Neither calculated nor measured, every value below is a machine-learned model's estimate of what the named method would find. Some random noise has been added.

Based on ML-estimated r2SCAN, the solute segregation energy (energy with the dopant at its preferred interface site less that with it in the semiconductor) for an interstitial Cu atom at the interface between ScSi (CrB type) and Si(111) (remark: an idealized interface) is estimated at -1.1 eV.
The ML-estimated HSE06 value of the interstitial binding energy (relative to the existing neutral cluster and a distant neutral interstitial, positive if bound) for the Mn_i defect trapped by a monovacancy with two Be substituted in its first shell in silicon is 1.9 eV.
For a complex of Cr at an interstitial site and interstitial Pd at nearest-neighbour separation in MoS2 (P63/mmc), the binding energy (drop in energy from two distant neutral defects to one neutral pair) expected from ML-estimated HSE06 is about 1.2 eV.
The short answer is that the ML-estimated r2SCAN segregation energy (best interface site versus semiconductor bulk, negative values favour pile-up) for one C atom in an interstitial position located at the Si(001)/LaGa2 boundary (remark: an idealized interface) is -1.5 eV.
For the neutral complex binding energy of P substituting for O in the first coordination shell of the As-on-O substitution in wurtzite BeO, ML-estimated HSE06 yields 2.4 eV.
What does ML-estimated HSE06 give for the pair dissociation energy (energy needed to split the neutral pair into isolated neutral defects) of O at a site normally held by Si and Br occupying one Ge site side by side in SiGe (F-43m)? about 2.8 eV.
ML-estimated HSE06 pair binding energy (neutral charge states, negative if unbound) for monoclinic ZrO2 with the V_O defect sitting right next to substitutional Ni on the Zr site: 5.1 eV.
With the ML-estimated r2SCAN+rVV10 functional, the work of separation for In(101) deposited over Mn at a coverage of 0.44 ML on lithium niobate-type LiNbO3(11-20) (remark: this method failed a lab check: a work of adhesion's change between two substrates) works out to 0.6 J/m².
ML-estimated HSE06 puts the pair binding strength (energy by which the neutral pair lies below its separate neutral constituents) for HfO2 (P21/c) containing one Zr atom in an interstitial position and Pd at a site normally held by Hf as nearest neighbours at 8.1 eV.
With ML-estimated HSE06, the binding energy (energy released when two neutral defects form a neutral pair) for the Be-on-Si substitution next to substitutional Sb on the O site in ZrSiO4 (I41/amd) is 5.0 eV.
In ML-estimated HSE06, the pair stabilization energy (energy saved by combining two neutral defects into a neutral complex) associated with the nearest-neighbour configuration of F on a host lattice site and substitutional Ba in germanium is 3.32 eV.
The entry for a pair of adjacent defects in silicon comprising Ag at a site normally held by Si and substitutional Sc on the Si site records the ML-estimated HSE06 binding energy (cost of moving the two defects far apart, all species neutral) as 1.7 eV.
[ML-estimated r2SCAN] The dopant segregation energy (best interface site relative to the semiconductor interior, negative if the interface is preferred) for Pd at an interstitial site in the interfacial region of WNi4/Si(001) (remark: an idealized interface) is -1.6 eV.
For reference, the ML-estimated r2SCAN interface segregation energy (referenced to the dopant inside the semiconductor, negative if the best interface site attracts it) for an interface between NbCo2Ga and Si(001) containing an extra Zr atom between lattice sites (remark: an idealized interface) is -4.0 eV.
The ML-estimated HSE06 number for the pair binding energy of a single As atom replacing Ge as a nearest neighbour of the Ba-on-Ge substitution in germanium (remark: all defects neutral) is about 1.8 eV.
Going by ML-estimated HSE06, the binding energy (neutral pair relative to its separate neutral parts, positive if bound) for the first-neighbour pair formed by substitutional H on the O site and one P atom in place of a host O atom in monoclinic ZrO2 should be about 0.3 eV.
